ML estimates:

Calculations on amorphous Si38As34P7Te21 with ML-r²SCAN (remark: a learned potential made the glass) yield a static dielectric constant ε0 of 13.7.

Calculations on amorphous Zn45In42As13 oxide with ML-r²SCAN (remark: a learned potential made the glass) yield a static dielectric constant ε0 of 14.1.